# Neural-network predictions for real and hypothetical materials

1. La6IrO12 (Fmmm): ML-DFT-r2SCAN bulk modulus 127 GPa
2. TlHg<sub>3</sub>Cd<sub>3</sub>SnAs<sub>3</sub>Se<sub>12</sub> (#146): ML-r2SCAN+rVV10 bulk modulus 27.9 GPa
3. Y5Ho5Al5Ir6Rh4 (P-6m2): ML-DFT-r2SCAN bulk modulus 121 GPa
4. trigonal holmium trihydride: ML-DFT-r2SCAN bulk modulus 90 GPa
5. Cd<sub>2</sub>In<sub>6</sub>Ge<sub>2</sub>AsP<sub>9</sub> (#3): ML-r2SCAN+rVV10 bulk modulus 72 GPa
6. Y<sub>5</sub>ZrTi<sub>7</sub>Al<sub>4</sub>B<sub>3</sub> (#63): ML-DFT-r2SCAN bulk modulus 88 GPa
7. Zn<sub>3</sub>In<sub>2</sub>CuAu<sub>8</sub> (#157): ML-DFT-r2SCAN bulk modulus 114 GPa
8. RbYZn<sub>3</sub>Cu<sub>4</sub>Au (#59): ML-DFT-r2SCAN bulk modulus 41.7 GPa
9. La<sub>6</sub>Y<sub>4</sub>Zr<sub>4</sub>Ti<sub>6</sub>O<sub>35</sub> (#13): ML-r2SCAN+U bulk modulus 170 GPa
10. PbVOF<sub>4</sub> (#29): ML-r2SCAN+U bulk modulus 49.9 GPa
11. AgN2Zr6 (P-62m, No. 189): ML-DFT-r2SCAN bulk modulus 145 GPa
12. NiPd<sub>3</sub>S<sub>8</sub> (#212): ML-DFT-r2SCAN bulk modulus 75 GPa
13. Ba<sub>2</sub>Cu<sub>3</sub> (#63): ML-DFT-r2SCAN bulk modulus 26.7 GPa
14. Pm<sub>3</sub>MgCu<sub>4</sub>Au<sub>2</sub> (#123): ML-DFT-r2SCAN bulk modulus 80 GPa
15. ScHf<sub>4</sub>S<sub>8</sub> (#166): ML-DFT-r2SCAN bulk modulus 69 GPa
16. Hf<sub>5</sub>BP<sub>4</sub> (#87): ML-r2SCAN+rVV10 bulk modulus 156 GPa
17. Ca2S6Tl3U (C2/m, No. 12): ML-r2SCAN+rVV10 bulk modulus 43.7 GPa
18. Zr<sub>5</sub>Mn<sub>3</sub>Ga<sub>16</sub>Co<sub>2</sub> (#69): ML-DFT-r2SCAN bulk modulus 111 GPa
19. FeMo<sub>2</sub>O<sub>7</sub>F (#2): ML-DFT-r2SCAN bulk modulus 46.9 GPa
20. BaMg<sub>2</sub>N<sub>2</sub> (#164): ML-DFT-r2SCAN bulk modulus 93 GPa
21. TbPoBr (#2): ML-r2SCAN+rVV10 bulk modulus 23.2 GPa
22. Ti<sub>2</sub>NbCu (#123): ML-DFT-r2SCAN bulk modulus 136 GPa
23. TaPd<sub>6</sub>Au (#123): ML-DFT-r2SCAN bulk modulus 195 GPa
24. Pt3Ge5 (I41/a): ML-DFT-r2SCAN bulk modulus 135 GPa